## Ga<sub>2</sub>YZr in #123
ML-DFT-r2SCAN results
elastic constant C<sub>44</sub>: 63.7 GPa

## Y4Mo3B6 in C2/m
ML-DFT-r2SCAN results
elastic constant C<sub>44</sub>: 80.5 GPa

## GdAu2Ga in Pnma
ML-DFT-r2SCAN results
elastic constant C<sub>44</sub>: 37.6 GPa

## BaScTe<sub>2</sub> in #129
ML-r2SCAN+rVV10 results
elastic constant C<sub>44</sub>: 13.6 GPa

## LaAuAl in Imm2
ML-DFT-r2SCAN results
elastic constant C<sub>44</sub>: 37.5 GPa

## BeNa<sub>2</sub>SiTe<sub>4</sub> in #82
ML-r2SCAN+rVV10 and r2SCAN results
elastic constant C<sub>44</sub>: 11.4 GPa

## Au<sub>4</sub>YZn<sub>2</sub> in #139
ML-DFT-r2SCAN results
elastic constant C<sub>44</sub>: 17.6 GPa

## Co<sub>6</sub>Ge<sub>4</sub>Nd in #187
ML-DFT-r2SCAN results
elastic constant C<sub>44</sub>: 85.7 GPa

## LiPrSi in P-62m
ML-DFT-r2SCAN results
elastic constant C<sub>44</sub>: 49.0 GPa

## Cl<sub>3</sub>ScSe<sub>6</sub> in #167
ML-r2SCAN+rVV10 results
elastic constant C<sub>44</sub>: 6.5 GPa

## Ti3GaC in Cmcm
ML-DFT-r2SCAN results
elastic constant C<sub>44</sub>: 105.7 GPa

## BaCu<sub>2</sub>LuO<sub>5</sub> in #99
ML-DFT-r2SCAN results
elastic constant C<sub>44</sub>: 48.6 GPa

## GaMg<sub>15</sub> in #187
ML-DFT-r2SCAN results
elastic constant C<sub>44</sub>: 22.3 GPa

## C<sub>6</sub>H<sub>6</sub>NNaO<sub>3</sub>Se in #14
ML-r2SCAN+rVV10 results
elastic constant C<sub>44</sub>: 8.1 GPa

## Al<sub>2</sub>LaSc in #123
ML-DFT-r2SCAN results
elastic constant C<sub>44</sub>: 66.3 GPa

## Al<sub>3</sub>Cu<sub>2</sub>ZnZr<sub>3</sub> in #189
ML-DFT-r2SCAN results
elastic constant C<sub>44</sub>: 103.0 GPa

## La4Si8Ni6IrRu in P21/m
ML-DFT-r2SCAN results
elastic constant C<sub>44</sub>: 92.5 GPa

## Au<sub>3</sub>Rh<sub>2</sub> in #139
ML-DFT-r2SCAN results
elastic constant C<sub>44</sub>: 61.7 GPa

## CuSc<sub>4</sub>Sn<sub>2</sub>Zn in #166
ML-DFT-r2SCAN results
elastic constant C<sub>44</sub>: 32.2 GPa

## Ba2TiGaRhAu in Pmmm
ML-DFT-r2SCAN results
elastic constant C<sub>44</sub>: 14.4 GPa

## La<sub>2</sub>NNiPd in #38
ML-DFT-r2SCAN results
elastic constant C<sub>44</sub>: 26.8 GPa

## Ba8La15TiO32 in C2/m
ML-DFT-r2SCAN results
elastic constant C<sub>44</sub>: 35.2 GPa

## C<sub>40</sub>H<sub>16</sub>Br<sub>2</sub>N<sub>8</sub>O<sub>2</sub> in #5
ML-r2SCAN+rVV10 results
elastic constant C<sub>44</sub>: 8.1 GPa

## Cu<sub>9</sub>Pd<sub>6</sub>Pt<sub>5</sub> in #221
ML-DFT-r2SCAN results
elastic constant C<sub>44</sub>: 92.2 GPa